Estimates for ideal, clean interfaces

estimated r2SCAN+rVV10 run on I4/mcm Mo5Ge3(101) on Pm-3m BaMoO3(111) finished: work of interfacial separation = 3.24 J m-2
estimated r2SCAN+rVV10 run on MgCu2(110)/Ti(0001) finished: work of interfacial separation = 3.66 J m-2
estimated r2SCAN+rVV10 run on YCo5(0001)/Rh(111) finished: work of interfacial separation = 4.42 J m-2
estimated r2SCAN+rVV10 run on F-43m AlAs(110) on Pnma LaGaO3(001) finished: work of interfacial separation = 2 J m-2
estimated r2SCAN+rVV10 run on Nb(100)/CuAu3(110) finished: work of interfacial separation = 4.2 J m-2
estimated r2SCAN+rVV10 run on WN(0001)/CoSb3(110) (remark: this method failed a lab check: work of separation) finished: work of interfacial separation = 3.27 J m-2
estimated r2SCAN+rVV10 run on Re(0001) coating on rock salt-structured LiF(001) (remark: this method failed a lab check: a work of adhesion's change between two substrates) finished: work of separation (WoS) = 0.37 J m-2
estimated r2SCAN+rVV10 run on tetragonal MoO2(101)/Ni3Ge(110) finished: work of interfacial separation = 2.61 J m-2
estimated r2SCAN+rVV10 run on HoS(100)/HfB2(0001) finished: work of interfacial separation = 2.47 J m-2
estimated r2SCAN+rVV10 run on Pnma InSbS3(001) on Pnma MoO3(100) finished: work of interfacial separation = 0.19 J m-2
estimated r2SCAN+rVV10 run on Os(0001) coating on niobium monoxide-structured NbO(110) (remark: this method has passed no lab check, and failed one on pairs that react) finished: work of separation (WoS) = 4.03 J m-2
estimated r2SCAN+rVV10 run on Ir3Ge7(100)/MnO2(100) (remark: this method failed a lab check: work of separation) finished: work of interfacial separation = 1.59 J m-2
estimated r2SCAN+rVV10 run on Y3Ge4(001)/Sr2NI(0001) (remark: this method failed a lab check: work of separation) finished: work of interfacial separation = 0.46 J m-2
estimated r2SCAN+rVV10 run on GaF3(10-14)/Ba3MgNb2O9(11-20) finished: work of interfacial separation = 1.95 J m-2
estimated r2SCAN+rVV10 run on As2Te3(100)/AgScSe2(0001) finished: work of interfacial separation = 0.55 J m-2
estimated r2SCAN+rVV10 run on FePt(001)/Hf5Ge3(10-11) finished: work of interfacial separation = 4.31 J m-2